ML-DFT-r2SCAN gives V3Si on β-Ga2O3(100) an energy per unit interface area of -0.08 J/m2.

ML-DFT-r2SCAN gives Mo8P5 on Si(111) an energy per unit interface area of 1.07 J/m2.

ML-DFT-r2SCAN predicts that CrP2 on InAs(110) has an energy per unit interface area of 1.35 J/m2.

ML-DFT-r2SCAN predicts that MgGa2 on Ge(110) has an energy per unit interface area of 0.57 J/m2.

ML-DFT-r2SCAN gives ReO3 on Si(110) an energy per unit interface area of -4.04 J/m2.

ML-DFT-r2SCAN gives Pd5In3 on Si(110), with Au segregation an energy per unit interface area of 0.42 J/m2.

ML-DFT-r2SCAN predicts that IrSn on GaN(10-10) has an energy per unit interface area of 1.57 J/m2.

ML-DFT-r2SCAN predicts that Ni2Ga3 on 6H-SiC(0001) has an energy per unit interface area of 1.89 J/m2.

ML-DFT-r2SCAN gives ScPd on BP(110) an energy per unit interface area of 0.63 J/m2.

ML-DFT-r2SCAN predicts that ScSb on β-Ga2O3(001) has an energy per unit interface area of -2.58 J/m2.

ML-DFT-r2SCAN gives ErSb on β-Ga2O3(100) an energy per unit interface area of -3.19 J/m2.

ML-DFT-r2SCAN gives Ag3Sn on GaAs(100) an energy per unit interface area of 0.70 J/m2.

ML-DFT-r2SCAN predicts that NbB2 on ZnS(110) has an energy per unit interface area of 0.99 J/m2.

ML-DFT-r2SCAN predicts that Mg on ZnO(000-1) has an energy per unit interface area of -6.76 J/m2.

ML-DFT-r2SCAN gives IrSn on InGaP2(001) an energy per unit interface area of 0.63 J/m2.

ML-DFT-r2SCAN gives NiBi2 on GaP(110) an energy per unit interface area of 0.61 J/m2.

ML-DFT-r2SCAN predicts that ReSi on AlAs(001) has an energy per unit interface area of 1.77 J/m2.

ML-DFT-r2SCAN predicts that ZrH on Cd2SeTe(001) has an energy per unit interface area of -0.54 J/m2.

ML-DFT-r2SCAN predicts that Ti3Pt on O-terminated diamond(001) has an energy per unit interface area of -5.40 J/m2.

ML-DFT-r2SCAN predicts that Y2C on AlN(10-10) has an energy per unit interface area of 1.07 J/m2.

ML-DFT-r2SCAN gives Ca5Sb3 on BeTe(110) an energy per unit interface area of -0.76 J/m2.

ML-DFT-r2SCAN predicts that ScZn on GaSb(110) has an energy per unit interface area of -0.22 J/m2.

ML-DFT-r2SCAN gives PtSi on ZnTe(110) an energy per unit interface area of 0.87 J/m2.

ML-DFT-r2SCAN gives NiGa on 3C-SiC(100) an energy per unit interface area of 1.44 J/m2.

ML-DFT-r2SCAN gives NbH2 on AlGaAs2(001) an energy per unit interface area of 1.01 J/m2.

ML-DFT-r2SCAN gives W2B on CdTe(110) an energy per unit interface area of 2.17 J/m2.

ML-DFT-r2SCAN predicts that Er3Si5 on InAlP2(110) has an energy per unit interface area of -0.15 J/m2.

ML-DFT-r2SCAN predicts that Mo5Si3 on SiGe(100) has an energy per unit interface area of 1.54 J/m2.

ML-DFT-r2SCAN gives PtZn on 6H-SiC(0001) an energy per unit interface area of 1.22 J/m2.

ML-DFT-r2SCAN gives Ta2AlC on InP(100) an energy per unit interface area of 0.38 J/m2.

ML-DFT-r2SCAN predicts that TaIr3 on GaAs(001) has an energy per unit interface area of 1.35 J/m2.

ML-DFT-r2SCAN predicts that FeCo2Si on Si(100) has an energy per unit interface area of 2.27 J/m2.